These calculated values have been blurred a little, so none is exact.

[approximate DFT (r2SCAN)] The metastable transition level ε(3+/2+) measured from the VBM for the S_O–C_O center in β-gallium oxide is 0.98 eV.
Going by approximate DFT (r2SCAN), the metastable transition level ε(2+/+) measured from the VBM for Bi on Si's site next to interstitial Si in diamond cubic Si (Fd-3m) should be about 0.5 eV.
Note on the S_O–Mg_Hf center in monoclinic hafnium oxide (P21/c, monoclinic) (remark: Mg_Hf–S_O(+6) may not be converged): metastable transition level ε(6+/5+) measured from the VBM with approximate hybrid DFT (HSE06) is about 2.92 eV.
In the case of the P_Si–F_O center in hafnium silicate (HfSiO4) (I41/amd, tetragonal), the metastable transition level ε(3−/4−) measured from the VBM from approximate DFT (r2SCAN) is 5.1 eV.
The approximate PBE0 prediction for the metastable transition level ε(2−/3−) measured from the VBM of the Ta_Hf–La_Hf center in hafnium oxide (HfO2) (Pca21, orthorhombic) is 5.82 eV.
Within the approximate hybrid DFT (HSE06) approximation, the metastable transition level ε(+/0) measured from the VBM for the H_i–Ge_Al center in wurtzite aluminum nitride (P63mc, hexagonal) takes the value 2.5 eV.
With approximate hybrid DFT (HSE06), the metastable transition level ε(+/0) measured from the VBM for the point defect Si_N in β-silicon nitride is 4.10 eV.
The metastable transition level ε(+/0) measured from the VBM that approximate DFT (r2SCAN) assigns to Ta on Hf's site next to interstitial H in monoclinic HfO2 (P21/c) is about 2.95 eV.
For the metastable transition level ε(0/−) measured from the VBM for the Li_i–Si_Hf center in baddeleyite-type hafnium oxide, the approximate DFT (r2SCAN) value is about 4.14 eV.
For reference, the approximate PBE0 metastable transition level ε(−/2−) measured from the VBM for the Zr_Hf–Ba_Hf center in baddeleyite-type hafnium oxide is 1.8 eV.
